Estimates for ideal, clean interfaces

{"formula": "bcc W (100) deposited on RuO2 (100)", "xc": "ML-predicted r²SCAN+rVV10", "work of separation [J/m²]": 4.72}
{"formula": "MgBr2 (0001) deposited on Cs2PbCl6 (111)", "xc": "ML-predicted r²SCAN+rVV10", "work of separation [J/m²]": 0.2}
{"formula": "P4/mbm V3B2(110) on Pm-3m Ti3AlC(110)", "xc": "ML-predicted r²SCAN+rVV10", "work of separation [J/m²]": 5.53}
{"formula": "Pm-3m ScRh3(100) on R-3m NaInS2(10-14)", "xc": "ML-predicted r²SCAN+rVV10", "remark": "this method failed a lab check: work of separation", "work of separation [J/m²]": 2.28}
{"formula": "Ag (100) deposited on Ti3AlC (110)", "xc": "ML-predicted r²SCAN+rVV10", "work of separation [J/m²]": 3.16}
{"formula": "Pm-3m ZrRu(100) on I-42d CuAlS2(110)", "xc": "ML-predicted r²SCAN+rVV10", "remark": "this method failed a lab check: work of separation", "work of separation [J/m²]": 2.33}
{"formula": "Ru (10-10) deposited on RuAl (110)", "xc": "ML-predicted r²SCAN+rVV10", "work of separation [J/m²]": 4.84}
{"formula": "Ti2C (111) deposited on MgPd (100)", "xc": "ML-predicted r²SCAN+rVV10", "work of separation [J/m²]": 4.17}
{"formula": "NbRu (101) deposited on TiO (001)", "xc": "ML-predicted r²SCAN+rVV10", "work of separation [J/m²]": 3.16}
{"formula": "PbO (100) deposited on rhombohedral LaAlO3 (10-11)", "xc": "ML-predicted r²SCAN+rVV10", "work of separation [J/m²]": 0.58}
{"formula": "Sr2ZnN2 (001) deposited on MgGeN2 (010)", "xc": "ML-predicted r²SCAN+rVV10", "work of separation [J/m²]": 1.87}
{"formula": "YPt2 (110) deposited on Sr2PdO3 (001)", "xc": "ML-predicted r²SCAN+rVV10", "remark": "this method failed a lab check: work of separation", "work of separation [J/m²]": 1.72}
{"formula": "CuTe (001) deposited on PtGe (101)", "xc": "ML-predicted r²SCAN+rVV10", "work of separation [J/m²]": 0.75}
{"formula": "SiC (100) [F-43m] deposited on PtGeSe (010)", "xc": "ML-predicted r²SCAN+rVV10", "work of separation [J/m²]": 2.77}
{"formula": "HoMg (110) deposited on Ta2AlC (0001)", "xc": "ML-predicted r²SCAN+rVV10", "work of separation [J/m²]": 3.33}
{"formula": "F-43m AlP(110) on R-3m Ba3P2O8(0001)", "xc": "ML-predicted r²SCAN+rVV10", "work of separation [J/m²]": 0.39}